Machine-learning estimates (not simulated directly):

OsYbSi2 (space group Pnma, no. 62) / ML-r²SCAN / second-order elastic constant C44: 86.7 GPa
PtAgPO6 (space group P4/mmm, no. 123) / ML-r²SCAN / second-order elastic constant C44: 37.6 GPa
Pd6ZrTe (space group C2/m, no. 12) / ML-r²SCAN / second-order elastic constant C44: 49.5 GPa
PdTaCo6 (space group P4/mmm) / ML-r²SCAN / second-order elastic constant C44: 135.2 GPa
FeRh9In2 (space group F-43m) / ML-r²SCAN / second-order elastic constant C44: 121.8 GPa
SiHf2Ru2Ir2Al (space group P4/mmm, no. 123) / ML-r²SCAN / second-order elastic constant C44: 103.3 GPa
InZn6Ca12 (space group Im-3, no. 204) / ML-r²SCAN / second-order elastic constant C44: 16.4 GPa
CuGaZr (space group Cmcm, no. 63) / ML-r²SCAN / second-order elastic constant C44: 75.4 GPa
V2PbBaO7 (space group Cc, no. 9) / ML-r2SCAN+rVV10 / second-order elastic constant C44: 22.8 GPa
In2Zn2EuBa4P3 (space group P3, no. 143) / ML-r²SCAN / second-order elastic constant C44: 19.7 GPa
Pd3NiAl8MgCa3 (space group Cmcm, no. 63) / ML-r²SCAN / second-order elastic constant C44: 40.2 GPa
MgAuYLa (space group F-43m, no. 216) / ML-r²SCAN / second-order elastic constant C44: 27.9 GPa
HfAlBa2O6 (space group I4/mmm, no. 139) / ML-r2SCAN+U / second-order elastic constant C44: 76.3 GPa
HfAl2Sr3O8 (space group P-3m1, no. 164) / ML-r²SCAN / second-order elastic constant C44: 54.8 GPa
NbPdLaO6 (space group P-31c, no. 163) / ML-r²SCAN / second-order elastic constant C44: 56.4 GPa
Ir2UO6 (space group P-31m, no. 162) / ML-r2SCAN+U / second-order elastic constant C44: 81.0 GPa
MgGa8Ca3 (space group R3m, no. 160) / ML-r²SCAN / second-order elastic constant C44: 24.5 GPa
AuPb2Mg2K5 (space group Cmcm, no. 63) / ML-r²SCAN / second-order elastic constant C44: 6.1 GPa
In2Ti4Hf2C (space group Immm, no. 71) / ML-r²SCAN / second-order elastic constant C44: 72.3 GPa
Y4LiTe3 (space group Cmmm) / ML-r2SCAN+rVV10 / second-order elastic constant C44: 31.1 GPa
Ba6PdNi (space group P312, no. 149) / ML-r2SCAN+U / second-order elastic constant C44: 6.8 GPa
La4SbAs3O12 (space group P-1) / ML-r²SCAN / second-order elastic constant C44: 29.1 GPa
ZrSn4 (space group I4/m, no. 87) / ML-r²SCAN / second-order elastic constant C44: 24.8 GPa
La4ZrTa5 (space group P4/mmm) / ML-r²SCAN / second-order elastic constant C44: 28.5 GPa